Nb2Eu2C3 in Fm-3m, (211) surface; ML-RPBE; RPBE adsorption energy of N: -1.51 eV